Estimates, from a fitted model

compound | ML-estimated lattice constant a [Å]
K₃SmGa₃Cd₁₂Se₁₂I (P6₃22, hexagonal), 9.60
Sb₃Ru₃O₁₁ (Pn3̄, cubic), 7.52
DyAl1.46Fe1.54 (P63/mmc), 5.512
Ce3Ga6Au20 (Fm-3m), 8.59
Pr₆FeBr₁₀ (P4₁, tetragonal), 10.75
LuRbTe₂ (R3̄m, rhombohedral), 4.420
Cr₁.₉₂Pt₄.₀₈P (P4/mmm, tetragonal), 3.868
SmMn₂Si₁.₆₄Ge₀.₃₆ (I4/mmm, tetragonal), 3.982